Estimated by a model fitted to DFT

With estimated HSE06, we obtain for the Cl_C-Sn_C complex in C (Fd-3m) a binding energy (positive if they attract) (Cl_C(+2) + Sn_C(0) → Cl_C–Sn_C(+2)) of 0.45 eV.
Calculations on a complex of a vacancy on the Sr sublattice and C at a site normally held by O at nearest-neighbour separation in tetragonal SrTiO3 with ML-predicted HSE06 yield a charge-neutral pair binding energy of 4.88 eV.
With ML-predicted HSE06, we obtain for the V_P-V_P pair in zinc-blende GaP (F-43m) a binding energy (attraction positive) for v_P(-2) + v_P(-1) → v_P–v_P(-3) of 0.57 eV.
With ML-predicted HSE06, we obtain for an oxygen atom at an interstitial site beside a Se_C substitution in 4H-SiC a pair binding energy (Se_C(+2) + O_i(-2) → Se_C–O_i(0)) of 2.11 eV.
With estimated HSE06, we obtain for Li on Si's site next to Zr on Si's site in alpha-quartz SiO2 (remark: shallow levels aren't counted) a transition level below conduction band (-2/-3) of 3.27 eV.
Calculations on the Ga-on-Zr substitution adjacent to the In_Zr substitutional defect in monoclinic ZrO2 with estimated HSE06 yield a binding energy of the complex formed via Ga_Zr(-1) + In_Zr(-1) → Ga_Zr–In_Zr(-2) of -0.02 eV.
Calculations on a complex of a Mo substitutional on Hf and vanadium at an interstitial site in m-hafnium dioxide with surrogate DFT-HSE06 (remark: shallow levels aren't counted) yield a transition level ε(2+/+) measured from the VBM of 3.12 eV.
With estimated HSE06, we obtain for an interstitial Ni atom and N occupying one O site on neighbouring sites in rock-salt MgO a E_B (neutral) of 2.86 eV.